Surrogate-model predictions

| crystal | symmetry | case | method | remark | result |
|---|---|---|---|---|---|
| α-Al2O3 | - | single Li interstitial adjacent to a single Be atom replacing Al | ML-HSE06 | - | binding energy for all-neutral constituents 7.91 eV |
| zinc-blende GaP | F-43m | Be_Ga-C_P complex | ML-estimated HSE06 | shallow levels aren't counted | ε(0/-1) above the valence band maximum 0.04 eV |